ordered CuIn0.5Ga0.5S2 (#82), Si substituting for Ga by ML-r2SCAN with HSE06 band edges (remark: further charges may be stable) -> (+1/0) charge transition level above the VBM 1.65 eV
Zr3SiO8 (I-42m), Cl on O's site by ML-r2SCAN with HSE06 band edges (remark: further charges may be stable) -> (+1/0) charge transition level above the VBM 5.01 eV
Pt2TlSe3 (#164), H substituting for Se by ML-HSE06 (remark: further charges may be stable) -> (+1/0) charge transition level above the VBM 0.34 eV
IrSbTe (#198), Sb vacancy by ML-DD-RSH-CAM (remark: further charges may be stable) -> (+1/0) charge transition level above the VBM 0.55 eV